Estimates from a network trained on simulations for real and hypothetical materials (not simulated directly):

largely disordered BiAg on amorphous HfSiO4 by ML-r2SCAN meta-GGA (remark: a learned potential made the glass) => unrelaxed W_sep 0.21 J m⁻²
Ag3Hf/a-HfO2 interface by ML-r2SCAN meta-GGA (remark: a learned potential made the glass) => unrelaxed W_sep 1.61 J m⁻²